Q: What does ML-DFT (r2SCAN) give for the amorphous hafnium oxide/crystalline HfMoC₂ interface (remark: a learned potential made the glass; this method failed a lab check)?
A: The effective work function (EWF) is 4.15 eV.

Q: What does ML-DFT (r2SCAN) give for the amorphous alumina/crystalline MoZrC₂ interface (remark: a learned potential made the glass; this method failed a lab check)?
A: The effective work function (EWF) is 3.96 eV.

Q: What does ML-DFT (r2SCAN) give for largely disordered BeIr on amorphous ZrO2 with 4.5 O/nm² between them (remark: a learned potential made the glass; this method failed a lab check)?
A: The effective work function (EWF) is 4.38 eV.

Q: What does ML-DFT (r2SCAN) give for the amorphous alumina/crystalline Ta₃ScN₄ interface, interfacial oxygen 2 nm⁻² (remark: a learned potential made the glass; this method failed a lab check)?
A: The effective work function (EWF) is 4.66 eV.

Q: What does ML-DFT (r2SCAN) give for the amorphous hafnium oxide/largely disordered Hf₃Ni interface, interfacial oxygen 7 nm⁻² (remark: a learned potential made the glass; this method failed a lab check)?
A: The effective work function (EWF) is 3.54 eV.

Q: What does ML-DFT (r2SCAN) give for the amorphous hafnium oxide/crystalline Mo₃WC₄ interface, interfacial oxygen 2 nm⁻² (remark: a learned potential made the glass; this method failed a lab check)?
A: The effective work function (EWF) is 4.87 eV.

Task: estimate the ML-DFT (r2SCAN) result for crystalline Ti3WN4 on amorphous HfO2 (remark: a learned potential made the glass; this method failed a lab check).
Answer: effective work function (EWF) 3.70 eV

Task: estimate the ML-DFT (r2SCAN) result for the amorphous hafnium silicate/Ti₃Be interface (remark: a learned potential made the glass; this method failed a lab check).
Answer: effective work function (EWF) 3.93 eV

Q: What does ML-DFT (r2SCAN) give for the amorphous alumina/MgIr interface (remark: a learned potential made the glass; this method failed a lab check)?
A: The effective work function (EWF) is 3.48 eV.

Task: estimate the ML-DFT (r2SCAN) result for the amorphous alumina/ScSr interface (remark: a learned potential made the glass; this method failed a lab check).
Answer: effective work function (EWF) 3.23 eV

Q: What does ML-DFT (r2SCAN) give for the amorphous alumina/crystalline Ta₃HfC₄ interface, interfacial oxygen 2 nm⁻² (remark: a learned potential made the glass; this method failed a lab check)?
A: The effective work function (EWF) is 4.95 eV.

Q: What does ML-DFT (r2SCAN) give for the amorphous alumina/largely disordered Al₃Cu interface, interfacial oxygen 7 nm⁻² (remark: a learned potential made the glass; this method failed a lab check)?
A: The effective work function (EWF) is 3.48 eV.